# Output of a DFT surrogate for known or invented materials

ML-r²SCAN+U run on sodium cobalt diphosphate [#6] finished: m_h* = 12 mₑ
ML-DFT-r2SCAN run on La3AsO7 [P-1] finished: m_h* = 4 mₑ
ML-DFT-r2SCAN run on Sc2Ta2Ti2Ga3O16 [Cm] finished: m_h* = 11 mₑ
ML-r²SCAN+rVV10 run on Zn2HgS3 [#62] finished: m_h* = 1.0 mₑ
ML-DFT-r2SCAN run on KHSi2O5 [#62] finished: m_h* = 13 mₑ
an ML model of a calculation of effective masses (r²SCAN on HSE06's structure, without spin-orbit coupling) run on LaGa2SiP3O14 [#2] finished: ⟨m_h*⟩ = 5 mₑ
ML-r²SCAN+U run on heterogenite-3R (cobalt oxide hydroxide) finished: m_h* = 3.0 mₑ
ML-r²SCAN+U run on Rb3ScUSiF15 [#139] finished: m_h* = 48 mₑ
ML-DFT-r2SCAN run on Ag3SbSe4 [#31] finished: m_h* = 0.9 mₑ
ML-DFT-r2SCAN run on SrMgOS [P4/nmm] finished: m_h* = 1.3 mₑ
ML-r²SCAN+rVV10 run on Si8H16N2O8Se2 [#2] finished: m_h* = 5 mₑ
ML-DFT-r2SCAN run on Ba3SrTa8O24 [#2] finished: m_h* = 5 mₑ
ML-DFT-r2SCAN run on BiBSe3O9 [#87] finished: m_h* = 4 mₑ
ML-DFT-r2SCAN run on BaSrH3Cl [#156] finished: m_h* = 0.7 mₑ
ML-r²SCAN+rVV10 run on AcScSe3 [#62] finished: m_h* = 0.5 mₑ
ML-DFT-r2SCAN run on LiGeSeS [#2] finished: m_h* = 1.0 mₑ